Predictions of a model fitted to DFT for possibly hypothetical materials (not calculations)

formula; space group; case; method; remark; result
GeTiN2; P-3m1, #164; -; ML-DFT (r2SCAN); -; shear modulus 57 GPa
LiCa3Be2N3; Cccm, #66; -; ML-DFT (r2SCAN); -; formation enthalpy -0.96 eV atom⁻¹
VS3; P21/c, #14; point defect Nb_S; ML-r2SCAN+rVV10 with HSE06 band edges; further charges may be stable; (1−/0) level relative to the valence band maximum 1.12 eV
La11Mg10Sc3Ag8; R-3m, #166; -; ML-DFT (r2SCAN); -; shear modulus 17.4 GPa